crystal	method	remark	density [g cm⁻³]
amorphous Ge52B27Si21 oxide	ML-r2SCAN+rVV10	a learned potential made the glass	2.94
amorphous Ta47Y46Hf7 oxide	ML-r2SCAN+rVV10	a learned potential made the glass	7.10
In–Ge–S glass (23 at.% In, 16 at.% Ge and 61 at.% S)	ML-r2SCAN+rVV10	a learned potential made the glass	3.89
amorphous Sn69Zn12In10Si9 oxide	ML-r2SCAN+rVV10	a learned potential made the glass	6.17